A fitted model's guesses for real and hypothetical materials (not calculations)

WMoRuRh (space group Pmmm)
functional: ML-DFT-r2SCAN
elastic constant C11: 431 GPa

AlGaTaO6 (space group P42nm)
functional: ML-r2SCAN+U
elastic constant C44: 95 GPa

C14H14BrNO2 (space group Cc)
functional: ML-r2SCAN+rVV10
minimum lattice thermal conductivity: 0.83 W/m·K

ScNi2Ga2 (space group I4/mmm)
functional: ML-DFT-r2SCAN
700–1350 nm absorption cross section per volume of a sphere in water in the small-particle limit: 5.4 μm²/μm³

ScCu3O6 (space group Cmmm)
functional: ML-r2SCAN+U shifted to the HSE06 gap
static electronic birefringence: 0.20

LiSmO2 (space group R-3m), temperature: 300 K
functional: ML-DFT-r2SCAN
c-axis lattice thermal conductivity: 2.7 W/m·K

KCuThS3 (space group Cmcm), Th on Cu's site
functional: ML-r2SCAN with HSE06 band edges
remark: further charges may be stable
(0/+1) thermodynamic transition level below the conduction band edge: 0.6 eV

Hf2InS (space group R3m)
functional: ML-DFT-r2SCAN
imaginary part of the interband dielectric function at 1.25 eV: 24